Estimated by a model fitted to DFT

Crystal, Method, Remark, Work of separation [J/m²]
TaO2(110) [P42/mnm]/BaMoO4(101) [I41/a] stack, ML-r²SCAN+rVV10, this method failed a lab check: work of separation, 1.1
Ti2AlN(0001) [P63/mmc]/AgGaTe2(101) [I-42d] stack, ML-r²SCAN+rVV10, this method failed a lab check: work of separation, 2.9
P21/m Zn3Mo2O9(001) on I41/a SrZnF4(112), ML-r²SCAN+rVV10, -, 1.1
CuAl(001) [C2/m]/BaH2(100) [Pnma] stack, ML-r²SCAN+rVV10, this method failed a lab check: work of separation, 1.5
Pd13Te3(100) [Fd-3m]/Mo2N(001) [I41/amd] stack, ML-r²SCAN+rVV10, -, 3
CeO2(110) [Fm-3m]/ThNiSn(110) [F-43m] stack, ML-r²SCAN+rVV10, -, 1.8
Na(110) [Im-3m]/LaSn3(100) [Pm-3m] stack, ML-r²SCAN+rVV10, -, 1.1
TlAlF4(001) [P4/mmm]/LaN(100) [Fm-3m] stack, ML-r²SCAN+rVV10, -, 0.5
LaRu2(110) [Fd-3m]/ZrRh3(110) [Pm-3m] stack, ML-r²SCAN+rVV10, -, 4.6
PtSb(10-10) [P63/mmc]/CaF2(111) [Fm-3m] stack, ML-r²SCAN+rVV10, this method failed a lab check: work of separation, 0.2
I4/mcm Zr2Ni(110) on P4/mmm FePt(101), ML-r²SCAN+rVV10, -, 4.3
P-3m1 MgI2(0001) on Cc Cu2SiS3(010), ML-r²SCAN+rVV10, -, 0.2